Estimates, from a fitted model

Each compound, then its ML-estimated elastic stiffness c_11 [GPa]
Mg0.8Cd0.2B2 = 412
Cd0.5Mg0.5O = 255
Ce2Y2O7 = 313
Pd0.87Fe0.13 = 219
Mn4SmSb12 = 112
B2Ir = 408
BaKF3 = 77
Ge0.5974Sn0.3982Te = 74
Er2O5Os [P4/n, no. 85] = 280
CsGaSbBiO6 = 152
Cd2Si = 107
rubidium tetrabromopalladate (Rb2PdBr4) = 23.9
KNa0.2Li0.8SO4 = 58
Nb3.86Ge0.14 = 253
Ge3O4 = 63
K0.06Li0.94Br = 39.5
CoNa3O2 [P42/mnm, no. 136] = 77
CoGa9Ce2Si2 [P4/nmm, no. 129] = 144
Ru3Al2Mg3O12 = 301
HoAs0.25V0.75O4 = 249
Hf0.03La0.97 = 42.1
Cr5Ge3 = 187
Hf4Tb4LaBO17 = 292
Pr0.18Gd0.82 = 62